Output of a DFT surrogate for known or invented materials (not simulated directly).

Task: estimate the ML-r2SCAN result for a neutral Mg vacancy in C18H26MgN8O10S2 in P-1, no. 2 (magnesium-rich environment).
Answer: formation enthalpy 8.1 eV

Q: What does ML-r2SCAN give for a neutral Mo vacancy in MgZr2B4Mo5 in Pmm2, no. 25 (molybdenum-rich environment)?
A: The formation enthalpy is 2.9 eV.

Task: estimate the ML-r2SCAN result for a neutral O vacancy in YNb2O5N in P1, no. 1 (oxygen-rich environment).
Answer: formation enthalpy 5.5 eV

Q: What does ML-r2SCAN give for a neutral N vacancy in HfTi5N4 in C2/m, no. 12 (nitrogen-rich environment)?
A: The formation enthalpy is 4.0 eV.

Task: estimate the ML-r2SCAN result for a neutral Ti vacancy in trititanium aluminide in Pm-3n, no. 223 (titanium-rich environment).
Answer: formation enthalpy 2.4 eV

Q: What does ML-r2SCAN give for a neutral In vacancy in Sc4In3Si in Pmm2, no. 25 (indium-rich environment)?
A: The formation enthalpy is 1.8 eV.

Q: What does ML-r2SCAN give for a neutral Sr vacancy in Sr5Zn2Ga5 in C2/m, no. 12 (strontium-rich environment)?
A: The formation enthalpy is 2.0 eV.

Q: What does ML-r2SCAN give for a neutral Th vacancy in Th2BiP in R-3m, no. 166 (thorium-rich environment)?
A: The formation enthalpy is 2.7 eV.

Task: estimate the ML-r2SCAN result for a neutral Cr vacancy in SmCrSb2 in P4/nmm (Cr-rich).
Answer: formation enthalpy 0.6 eV

Q: What does ML-r2SCAN give for a neutral N vacancy in CsY3Zr5N9 in P63mc, no. 186 (nitrogen-rich environment)?
A: The formation enthalpy is 3.8 eV.

Task: estimate the ML-r2SCAN result for a neutral N vacancy in NaY5Ge5N2 in Pmmn, no. 59 (nitrogen-rich environment).
Answer: formation enthalpy 2.9 eV

Q: What does ML-r2SCAN+rVV10 give for a neutral Se vacancy in CuCaSe2 in I-42d (Se-rich)?
A: The formation enthalpy is 1.1 eV.

Task: estimate the ML-r2SCAN+rVV10 result for a neutral Cr vacancy in NaCr2Te4 in P2/m, no. 10 (chromium-rich environment).
Answer: formation enthalpy 2.7 eV

Task: estimate the ML-r2SCAN result for a neutral O vacancy in MnSbO5 in C2/c (O-rich).
Answer: formation enthalpy 1.6 eV

Task: estimate the ML-r2SCAN result for a neutral Ni vacancy in NiBe2 in Fddd, no. 70 (nickel-rich environment).
Answer: formation enthalpy 2.5 eV

Task: estimate the ML-r2SCAN result for a neutral Ir vacancy in LaMnAl2Zn3Ir2 in P63/mmc, no. 194 (iridium-rich environment).
Answer: formation enthalpy 2.4 eV